Predictions of a model fitted to DFT for real and hypothetical materials.

When amorphous Al62Si22Sr16 oxide is calculated with ML-r2SCAN (remark: a learned potential made the glass), the energy of formation per atom is -3.1 eV atom⁻¹.
When hexagonal Ni₆ZnIn₅(0001) surface (P6̄m2) is calculated with an ML model of the study of adsorption in HSE06+D4 (starting from r²SCAN+rVV10's structures), the E_ads(H) from HSE06+D4 is -1.0 eV.